Estimated by a model fitted to DFT

According to ML-estimated r²SCAN+rVV10, FeS2(100) on top of AlGaAs2(112) [zincblende (110)] has a work of interfacial separation of 0.86 J m⁻².

At the ML-estimated r²SCAN+rVV10 level, TiRu(111) on top of TiAlN2(001) [rock salt (100)] shows a work of interfacial separation of 3.3 J m⁻².

According to ML-estimated r²SCAN+rVV10, TaN(11-20) [P-6m2] on top of MnTiO3(0001) (remark: this method failed a lab check: work of separation) has a work of interfacial separation of 2.32 J m⁻².

According to ML-estimated r²SCAN+rVV10, KTbS2(0001) on top of ZrCl2(0001) has a work of interfacial separation of 0.15 J m⁻².

At the ML-estimated r²SCAN+rVV10 level, I4/mmm HfH2(112) on Pn-3m SiC2N4(100) (remark: this method failed a lab check: work of separation) shows a work of interfacial separation of 2.23 J m⁻².

At the ML-estimated r²SCAN+rVV10 level, BaMg2As2(0001) on top of hexagonal Si3N4(0001) shows a work of interfacial separation of 2.5 J m⁻².

According to ML-estimated r²SCAN+rVV10, InAs(100) on top of InP(110) has a work of interfacial separation of 1.39 J m⁻².

At the ML-estimated r²SCAN+rVV10 level, TiGa3(101) on top of CuSbS2(001) (remark: this method failed a lab check: work of separation) shows a work of interfacial separation of 1.44 J m⁻².

At the ML-estimated r²SCAN+rVV10 level, Ga2Te5(100) on top of MnTe(10-10) shows a work of interfacial separation of 0.51 J m⁻².

According to ML-estimated r²SCAN+rVV10, R-3c LaCuO3(10-14) on Fm-3m SnTe(110) (remark: this method failed a lab check: work of separation) has a work of interfacial separation of 1.23 J m⁻².

According to ML-estimated r²SCAN+rVV10, ScAlN2(010) [wurtzite (10-10)] on top of MgV2O6(001) has a work of interfacial separation of 1.91 J m⁻².

According to ML-estimated r²SCAN+rVV10, Fd-3m ZrW2(111) on Cmcm YSi(111) has a work of interfacial separation of 3.55 J m⁻².

At the ML-estimated r²SCAN+rVV10 level, LaZn(111) on top of Ir3Si(101) shows a work of interfacial separation of 3.67 J m⁻².

At the ML-estimated r²SCAN+rVV10 level, Sr(001) on RhSi(001) (remark: this method has passed no lab check, and failed one on pairs that react) shows a work of separation (WoS) of 2.06 J m⁻².

According to ML-estimated r²SCAN+rVV10, Sn(100) on top of CdAs2O6(10-11) (remark: this method failed a lab check: work of separation) has a work of interfacial separation of 0.77 J m⁻².

According to ML-estimated r²SCAN+rVV10, TlAgTe(100) on top of PrOI(001) has a work of interfacial separation of 0.21 J m⁻².